Estimates, from a fitted model

For each compound: ML-estimated band-gap energy [eV]; ML-estimated highest phonon frequency [cm⁻¹]; ML-estimated average atomic volume [Å³ per atom]; ML-estimated Young modulus [GPa]; ML-estimated thermal conductivity k [W/mK]
Cu2Tl3Br5 = 2.53 148 29.1 23.0 0.312
Ge0.8624Sn0.0176Zr0.005Sb0.1Te = 0.66 187 28.1 47.7 1.03
Gd2SnO5 = 4.59 707 14.29 156 3.35
Ba3Tm2P4S16 = 3.27 593 24.6 43.7 0.95
Ir4NbHo5O18 = 0.76 751 12.05 185 2.54
Cd2CaN2 = 1.23 421 14.99 147 7.2
BiCoOCl2 = 2.11 573 19.80 50 1.19
Ca3.6Sm0.4Bi3 = 0.36 197 31.9 55 0.82
TaCu3Se2S2 = 2.50 389 21.3 61 2.90
K2AgCe0.94Sb0.06Br6 = 2.81 194 34.0 20.8 0.488
Cr0.75Sb0.25AsSe2S = 0.91 364 22.4 46.3 1.12
BaO8Ta2Te = 3.86 929 14.91 130 1.52
HfS1.9Te0.1 = 1.47 335 23.0 63 4.45
CaHoTe3Ag [#11] = 1.36 174 29.4 52 0.83
Rb0.75Cs0.25PSe3 = 2.11 467 31.1 17.1 0.75
Ag2HgSi0.95Sn0.05Te4 = 0.86 375 30.3 35.7 0.490
Lu0.8Er0.2N = 1.67 498 13.57 332 6.3
Ag3Ca3Sb2As = 0.47 210 23.4 83 1.13
SnCdAg2S4 = 1.82 347 24.2 41.3 0.97
Ba2Ca2Sb2S0.04O0.96 = 1.05 302 30.1 65 1.02
Ga2CaAs2 = 0.74 276 22.8 99 4.86
Al2Te2Se [Cc] = 2.35 395 29.7 44.0 1.99
Lu0.2Tm0.8VO4 = 3.67 900 12.96 145 6.3
Cs4GeP3.9As0.1Se12 = 1.97 511 32.3 17.4 0.54